Estimates, from a fitted model

# ML-estimated band-gap energy [electron volts]; ML-estimated highest phonon frequency [cm⁻¹]
Cu₂CdSiS₃.₉O₀.₁: 2.5 554
Zn₀.₁In₀.₉Te₀.₀₇As₀.₉₃: 0.59 234
Cs₀.₀₁Rb₃.₉₉Ag₉Sb₄S₁₂: 2.0 343
K2ZnGe2Se6: 2.2 319
CdYCuTe₃: 1.1 178
In0.13Ga0.87P: 2.2 381
HfH₄Te₂O₁₀ (P2₁/c, No. 14): 3.7 2087
BaCr0.4Al3.6O7 (C2/c): 4.3 980
W₃Se₄Br: 1.3 290
K₂C₂BrF₃: 4.5 1399
Cs1.95K0.05LiAsO4: 5.3 883
Cs1.7K0.3WCl6: 1.8 358
Mg₄Al₂N₄O: 4.4 817
Ho₂SnTe₅Au₂O₂₀: 2.7 823
Sr1.95Mg0.05NiWO6: 3.2 859
Cs2AgBi0.9Sb0.1Br6: 2.1 181